Chapter 3 focuses on Tl<sub>6</sub>UO<sub>12</sub>, with an ML-estimated volume per atom of 14.8 Å³.